The ML-estimated electrical resistivity of Sn3Ge (Fm-3m) is close to 21 μΩ cm.